Surrogate-model predictions

Q: What does ML-r2SCAN+rVV10 give for In(001) [I4/mmm]/SrNb4O6(001) [P4/mmm]?
A: The work of separation is 0.88 J/m².

Task: estimate the ML-r2SCAN+rVV10 result for LaZn(100) [Pm-3m]/ZnO(10-10) [P63mc] (remark: this method failed a lab check: work of separation).
Answer: work of separation 2.05 J/m²

Q: What does ML-r2SCAN+rVV10 give for a Mo(110) coating on PtSi(210) (remark: this method has passed no lab check, and failed one on pairs that react)?
A: The work of separation is 3.61 J/m².

Task: estimate the ML-r2SCAN+rVV10 result for IrO2(100) [P42/mnm]/Zn(0001) [P63/mmc].
Answer: work of separation 2.42 J/m²

Task: estimate the ML-r2SCAN+rVV10 result for TaN(100) [Fm-3m]/FePt(100) [P4/mmm].
Answer: work of separation 3.17 J/m²

Task: estimate the ML-r2SCAN+rVV10 result for Li2S(111) [Fm-3m]/Bi2Se3(0001) [R-3m].
Answer: work of separation 0.35 J/m²

Q: What does ML-r2SCAN+rVV10 give for an Y(0001) coating on AlF3(01−12) (remark: this method failed a lab check: a work of adhesion's change between two substrates)?
A: The work of separation is 1.21 J/m².

Q: What does ML-r2SCAN+rVV10 give for NdGa2(10-12) [P6/mmm]/VIr3(100) [Pm-3m]?
A: The work of separation is 3.98 J/m².

Task: estimate the ML-r2SCAN+rVV10 result for CoGe(001) [C2/m]/SrZnF4(001) [I41/a] (remark: this method failed a lab check: work of separation).
Answer: work of separation 0.82 J/m²

Task: estimate the ML-r2SCAN+rVV10 result for AuBr(001) [P42/ncm]/CdSe(10-10) [P63mc].
Answer: work of separation 0.23 J/m²

Q: What does ML-r2SCAN+rVV10 give for NiAs(10-10) [P63/mmc]/InP(110) [F-43m] (remark: this method failed a lab check: work of separation)?
A: The work of separation is 0.95 J/m².

Task: estimate the ML-r2SCAN+rVV10 result for Zr(0001) on GeO2(100) (rutile structure) (remark: this method failed a lab check: a work of adhesion's change between two substrates).
Answer: work of separation 5.59 J/m²

Task: estimate the ML-r2SCAN+rVV10 result for I4/mmm WSi2(001) on Fm-3m ScAs(100).
Answer: work of separation 1.56 J/m²

Task: estimate the ML-r2SCAN+rVV10 result for P63/mmc Zr(0001) on P3121 IrGe4(0001).
Answer: work of separation 3.87 J/m²

Task: estimate the ML-r2SCAN+rVV10 result for CuI(0001)B [P63mc]/Li3P(0001) [P63/mmc].
Answer: work of separation 0.29 J/m²

Task: estimate the ML-r2SCAN+rVV10 result for ZrTe(10-11) [P-6m2]/BaZrO3(110) [Pm-3m] (remark: this method failed a lab check: work of separation).
Answer: work of separation 1.62 J/m²

Task: estimate the ML-r2SCAN+rVV10 result for VNi3(112) [I4/mmm]/Cu(100) [Fm-3m].
Answer: work of separation 3.91 J/m²

Task: estimate the ML-r2SCAN+rVV10 result for VB2(10-11) [P6/mmm]/Pb(111) [Fm-3m].
Answer: work of separation 1.45 J/m²

Q: What does ML-r2SCAN+rVV10 give for V2MoO8(010) [Cmm2]/C(110) [Fd-3m]?
A: The work of separation is 1.73 J/m².

Q: What does ML-r2SCAN+rVV10 give for LaRh(010) [Cmcm]/Mo3B2(100) [P4/mbm]?
A: The work of separation is 2.51 J/m².

Task: estimate the ML-r2SCAN+rVV10 result for P4/mbm Hf3Ge2(111) on Pm-3m MgAu(110).
Answer: work of separation 2.35 J/m²

Q: What does ML-r2SCAN+rVV10 give for TaN(10-10) [P-6m2]/VH2(110) [Fm-3m]?
A: The work of separation is 3.42 J/m².

Q: What does ML-r2SCAN+rVV10 give for Zr3GeO8(001) [I-42m]/SrSe(100) [Fm-3m]?
A: The work of separation is 0.55 J/m².

Task: estimate the ML-r2SCAN+rVV10 result for Cu3Ge(100) [Pmmn]/Na2HgO2(110) [I4/mmm] (remark: this method failed a lab check: work of separation).
Answer: work of separation 0.79 J/m²

Task: estimate the ML-r2SCAN+rVV10 result for Tb(10-10) [P63/mmc]/PdGa(100) [P213].
Answer: work of separation 2.88 J/m²

Q: What does ML-r2SCAN+rVV10 give for P63/mmc Re(0001) on Fd-3m ScNi2(100)?
A: The work of separation is 4.37 J/m².

Q: What does ML-r2SCAN+rVV10 give for MgF2(100) [P42/mnm]/RbCl(100) [Fm-3m]?
A: The work of separation is 0.37 J/m².

Q: What does ML-r2SCAN+rVV10 give for Pnma GeS(001) on Fd-3m La2Sn2O7(100)?
A: The work of separation is 1.71 J/m².

Task: estimate the ML-r2SCAN+rVV10 result for Hf5Ge3(10-10) [P63/mcm]/Co2B(101) [I4/mcm].
Answer: work of separation 4.63 J/m²

Q: What does ML-r2SCAN+rVV10 give for P4132 Nb3Al2C(100) on Cmcm HfSi2(001)?
A: The work of separation is 3.25 J/m².

Q: What does ML-r2SCAN+rVV10 give for Fd-3m Ag2MoO4(110) on P42/nmc ZrO2(100)?
A: The work of separation is 1.24 J/m².

Q: What does ML-r2SCAN+rVV10 give for Ni2In3(01-11) [P-3m1]/Ba2In2O5(100) [Ima2] (remark: this method failed a lab check: work of separation)?
A: The work of separation is 2.33 J/m².